Machine-learning estimates, not calculations

crystal; method; remark; work of separation [J/m²]
cadmium telluride (110)/boron phosphide (100) junction; estimated r²SCAN+rVV10; -; 1.24
Pnma NiSi(001) on Pmn21 WTe2(001); estimated r²SCAN+rVV10; -; 0.72
Y3Ge4(001)/PdHg(111) junction; estimated r²SCAN+rVV10; -; 2.62
niobium(110)/tungsten disilicide (001) (molybdenum disilicide structure); estimated r²SCAN+rVV10; this method has passed no lab check, and failed one on pairs that react; 4.42